To the reader: each result here is what a machine-learned model estimates the named functional would give, not a calculation or measurement. Some random noise has been added.

The best-site segregation energy that ML-predicted r2SCAN assigns to Fe at an interstitial site at the Si(110) face beneath a layer of Hf5Ge3 (remark: an idealized interface) is -3.1 eV.
System: Cl substituting for N as a nearest neighbour of an empty N lattice site in cubic BN (remark: all defects neutral); functional: ML-predicted HSE06; pairwise binding energy: about 2.9 eV.
For In(101) deposited over 1.0e15 atoms/cm² of B on sinoite-type Si2N2O(010) (remark: this method failed its lab check), the relaxed work of separation expected from ML-predicted r2SCAN+rVV10 is 1.0 J/m2.
When SiGe (F-43m) containing the Sn_Ge substitutional defect and Zn on the Si sublattice as nearest neighbours is treated with ML-predicted HSE06, the pair binding strength (energy by which the neutral pair lies below its separate neutral constituents) is about 0.4 eV.
Result for the nearest-neighbour pair of the Pt_i defect and Bi at a site normally held by Si in SiGe, ordered as zinc blende (the real alloy is random), ML-predicted HSE06 level, binding energy (neutral pair relative to its separate neutral parts, positive if bound): about 0.66 eV.
Applied to the Ta interstitial bound to a complex of one vacancy and two As on adjoining lattice sites in Si, ML-predicted HSE06 gives the capture energy (drop in energy on adding one neutral interstitial to the neutral cluster) as 2.3 eV.
The short answer is that the ML-predicted r2SCAN relaxed film-substrate work of separation for Rh(001) on delafossite-type PdCoO2(01-12) with 4.6e14 atoms/cm² of N where the two meet (remark: not checked against measurements) is 1.57 J/m².
Note on an overlayer of Tl(0001) on B-ended W2B(001) (CuAl2 structure) with 6.5e14 atoms/cm² of S at the buried interface (remark: this method has passed no lab check, and failed one on pairs that react): work of separation (relaxed, with the impurity staying on whichever surface gives the lower energy) with ML-predicted r2SCAN+rVV10 is about 0.58 J/m2.
The table lists the ML-predicted HSE06 pair binding strength (energy by which the neutral pair lies below its separate neutral constituents) for substitutional Si on the B site paired with the Ta interstitial at nearest-neighbour distance in BN (F-43m) as 1.0 eV.
